# Predictions of a model fitted to DFT for materials that may not exist

LiBiI<sub>4</sub> (C2/m) was studied in ML-r2SCAN+rVV10, where its electron effective mass m* equals 0.44 mₑ.